Properties predicted by machine learning for known or invented materials (not simulated directly).

| Crystal | Symmetry | System | Functional | Remark | Result |
|---|---|---|---|---|---|
| a-Ga0.15Ge0.25Te0.22Se0.38 | - | - | an ML model of a learned potential | - | density 4.85 g/cm3 |
| monoclinic Mg3SbP | P21/m, monoclinic | (011) surface plane | an ML model of the study of adsorption in HSE06+D4 (starting from r²SCAN's structures) | - | HSE06-D4 adsorption energy of CO -0.42 eV |
| a-Al0.37Mg0.33Si0.15Sc0.15O1.41 | - | - | ML-DFT (r2SCAN) | a learned potential made the glass | predicted bandgap energy with band tails included 4.12 eV |
| trigonal Sr3SeS2 | P-3m1, trigonal | Se_S, under the most favorable growth conditions for the defect | ML-r²SCAN with HSE06 band edges | further charges may be stable | defect formation energy at mid-gap 0.02 eV |
| a-Ga0.25Si0.08Sb0.18Se0.28S0.21 | - | - | an ML model of a learned potential | - | density 4.32 g/cm3 |
| zirconium disilicide/zinc oxide (0001) interface | - | - | ML-r²SCAN with HSE06 band edges | this method failed a lab check | electron injection barrier -0.80 eV |
| crystalline Cd3Rh/a-HfO2, with 7 O/nm² at the interface | - | - | ML-DFT (r2SCAN) | a learned potential made the glass | work of separation with slabs frozen at the interface geometry 3.07 J m⁻² |
| LiPb(11-20) on top of sodium hydride (100) | - | - | ML-r²SCAN+rVV10 | this method failed a lab check | work of interfacial separation 0.37 J m⁻² |